Estimates for ideal, clean interfaces

## Pnnm Ti2Se(100) on Fm-3m Co(100)
surrogate r2SCAN+rVV10 results
work of separation per unit area: 4.14 J m-2